Values estimated by a neural network for known or invented materials (not calculations):

- Ga$_{4}$SnSb$_{2}$Se (space group I$\bar{4}$2m): ML-r²SCAN and r²SCAN+rVV10 high-frequency dielectric constant 15.4
- Al$_{0.7}$Si$_{0.3}$O$_{1.2}$N$_{0.3}$/InGaAs$_{2}$ stack: ML-r²SCAN with hybrid band edges (remark: a learned potential made the glass; this method failed a lab check) conduction band offset (insulator relative to the semiconductor) 3.28 eV
- AlAs0.8125Sb0.1875/In0.5Ga0.5P on Ge(110): ML-HSE06 with spin–orbit coupling (remark: this method failed a lab check) hole barrier from the first layer into the second layer 0.33 eV
- Ba$_{2}$ScAg$_{5}$Se$_{6}$ (space group C2), Ba$_{\mathrm{Ag}}$ center: ML-HSE06 hybrid DFT (remark: further charges may be stable) donor level (+/0) above E$_{v}$ 1.69 eV
- CsTaCr$_{2}$InCu$_{2}$O$_{12}$ (space group Pc): ML-r2SCAN meta-GGA ΔH$_{f}$ -1.87 eV/atom
- amorphous As17Ge7Te76: an ML model of a learned potential ρ 5.51 g/cm³
- Ti$_{3}$Al(0001)/PbZrO$_{3}$(001) contact: ML-r²SCAN+rVV10 with HSE06 band edges (remark: this method failed a lab check) Schottky barrier Φ$_{n}$ 0.21 eV
- Ba$_{6}$IrP (space group P$\bar{3}$1m), (10$\bar{1}$0) facet: ML-r²SCAN+rVV10 workfunction 2.25 eV
- In$_{4}$Sn$_{3}$O$_{12}$(001) on Si(110), fit 3: ML-r²SCAN+rVV10 (remark: this method failed a lab check) work of interfacial separation 2.61 J/m²
- LiPr$_{2}$(CN$_{2}$)$_{2}$F$_{3}$ (space group C2/c), N$_{\mathrm{F}}$ center: ML-r²SCAN+rVV10 with HSE06 band edges (remark: further charges may be stable; 4f levels left out) acceptor level (0/−) above E$_{v}$ 2.22 eV
- Nb(110) on a TaC(110) substrate: ML-r²SCAN+rVV10 (remark: this method failed a lab check) work of separation (WoS) 5.13 J/m²
- Ba$_{8}$Pd$_{3}$Nb$_{4}$O$_{24}$ (space group P$\bar{3}$m1): ML-r2SCAN meta-GGA bulk modulus 127 GPa